Estimates, from a fitted model

compound | ML-estimated band gap energy [eV]
Tl0.46Li0.04GePb1.75S4 = 1.91
CdGa8Te13 = 1.27
GaSb0.7As0.3 = 0.68
ZnHg2As2 = 0.40
Hg0.95Cd0.05S = 1.38
BeGa2SnS6 = 2.92
SiS3Ag8Se3 = 1.16
CsPbI1.51Br1.49 = 2.10
S0.5O0.5 = 3.51
CoSc2Se4 = 1.12
Cs0.96Rb0.04LiZnS2 = 3.91
TiYN3 = 1.41
Zr0.1Hf0.9Se2 = 1.12
Rb2Tl2GeS4 = 2.57
KGaO3 = 3.99
Be2VNiI6 = 2.18